Estimates for ideal, clean interfaces

With surrogate r²SCAN+rVV10, we obtain for the hexagonal LaCu2(10-11)/TaN(11-20) (P-6m2) interface a separation work of 3.01 J/m2. With surrogate r²SCAN+rVV10, we obtain for P6/mmm YSi2(10-11) on R3c ZnSnO3(11-20) (remark: this method failed a lab check: work of separation) a separation work of 1.87 J/m2. Calculations on Zr(0001) on Pb-ended PbTiO3(100) (tetragonal perovskite structure) with surrogate r²SCAN+rVV10 (remark: this method failed a lab check: a work of adhesion's change between two substrates) yield an ideal work of separation (W_sep) of 1.93 J/m2. Calculations on the orthorhombic PtSi(100)/body-centered cubic Ta(110) interface with surrogate r²SCAN+rVV10 yield a separation work of 4.22 J/m2. With surrogate r²SCAN+rVV10, we obtain for the body-centered cubic Na(111)/inverse perovskite Ti3InN(110) interface a separation work of 1.22 J/m2. Calculations on the B2 TmTl(111)/pyrite-type PdSb2(111) interface with surrogate r²SCAN+rVV10 yield a separation work of 2.74 J/m2. With surrogate r²SCAN+rVV10, we obtain for the hexagonal MoN(10-10)/tetragonal Rb2HgO2(001) interface (remark: this method failed a lab check: work of separation) a separation work of 0.34 J/m2. Calculations on the tetragonal CoPt(100)/cubic ZnSe(110) interface with surrogate r²SCAN+rVV10 (remark: this method failed a lab check: work of separation) yield a separation work of 1.54 J/m2. With surrogate r²SCAN+rVV10, we obtain for I4/mmm MoSi2(101) on Immm Nb3B4(001) a separation work of 4.07 J/m2. Calculations on the rhombohedral GeTe(11-20)/orthorhombic SnS(100) interface with surrogate r²SCAN+rVV10 yield a separation work of 0.41 J/m2. Calculations on the hexagonal LiO(11-20)/cubic CuI(110) interface with surrogate r²SCAN+rVV10 yield a separation work of 0.53 J/m2. Calculations on Al(001) bonded to K-terminated KMgF3(001) with surrogate r²SCAN+rVV10 (remark: this method failed a lab check: a work of adhesion's change between two substrates) yield an ideal work of separation (W_sep) of 0.25 J/m2. Calculations on Ni(111) on MgB-ended MgB2(10−14) (aluminium diboride structure) with surrogate r²SCAN+rVV10 (remark: this method has passed no lab check, and failed one on pairs that react) yield an ideal work of separation (W_sep) of 3.34 J/m2. Calculations on the orthorhombic Pt2Ge3(100)/cubic Mo3Si(111) interface with surrogate r²SCAN+rVV10 yield a separation work of 4.14 J/m2. Calculations on the tetragonal Sn(100)/rhombohedral SrCN2(01-12) interface with surrogate r²SCAN+rVV10 (remark: this method failed a lab check: work of separation) yield a separation work of 0.4 J/m2. With surrogate r²SCAN+rVV10, we obtain for the tetragonal WSi2(001)/cubic V3Si(100) interface a separation work of 4.59 J/m2. With surrogate r²SCAN+rVV10, we obtain for the cubic TaN(100)/tetragonal CdZnTe2(100) [zincblende (110)] interface (remark: this method failed a lab check: work of separation) a separation work of 0.81 J/m2. With surrogate r²SCAN+rVV10, we obtain for the trigonal Co2AlSi2(0001)/hexagonal YSi2(11-20) interface a separation work of 2.4 J/m2. Calculations on CoAl(110) bonded to Y2SiO5(−111) with surrogate r²SCAN+rVV10 (remark: this method failed a lab check: a work of adhesion's change between two substrates) yield an ideal work of separation (W_sep) of 1.12 J/m2. Calculations on the cubic Pd3Sn(111)/antifluorite K2Te(111) interface with surrogate r²SCAN+rVV10 (remark: this method failed a lab check: work of separation) yield a separation work of 0.69 J/m2. With surrogate r²SCAN+rVV10, we obtain for the cubic CdTe(110)/cubic BAs(110) interface a separation work of 0.69 J/m2. Calculations on the tetragonal NbP(001)/monoclinic TaSe3(001) interface with surrogate r²SCAN+rVV10 yield a separation work of 2.62 J/m2. With surrogate r²SCAN+rVV10, we obtain for the CrB-type TaB(001)/rhombohedral CdCN2(01-12) interface (remark: this method failed a lab check: work of separation) a separation work of 1.9 J/m2. Calculations on the cubic SiGe(110)/cubic KNiF3(100) interface with surrogate r²SCAN+rVV10 yield a separation work of 0.61 J/m2. With surrogate r²SCAN+rVV10, we obtain for the tetragonal AlInAs2(001) [zincblende (100)]/cubic ZnGa2O4(100) interface a separation work of 1.56 J/m2. With surrogate r²SCAN+rVV10, we obtain for the trigonal IrGe4(0001)/hcp Er(0001) interface a separation work of 3.69 J/m2. Calculations on the cubic V3Sn(110)/polar orthorhombic ZrO2(110) interface with surrogate r²SCAN+rVV10 (remark: this method failed a lab check: work of separation) yield a separation work of 3.15 J/m2. With surrogate r²SCAN+rVV10, we obtain for the hexagonal MoP(10-10)/orthorhombic SrCaGe(001) interface (remark: this method failed a lab check: work of separation) a separation work of 1.74 J/m2. With surrogate r²SCAN+rVV10, we obtain for the hexagonal Be(0001)/tetragonal TaRu(101) interface a separation work of 4.26 J/m2. Calculations on the β-Co(100)/t-HfO2(101) interface with surrogate r²SCAN+rVV10 (remark: this method failed a lab check: work of separation) yield a separation work of 1.49 J/m2. With surrogate r²SCAN+rVV10, we obtain for the hexagonal YB2(10-11)/hexagonal NiAs(10-10) interface a separation work of 2.01 J/m2. Calculations on the cubic PrH2(111)/face-centered cubic Al(100) interface with surrogate r²SCAN+rVV10 yield a separation work of 1.37 J/m2.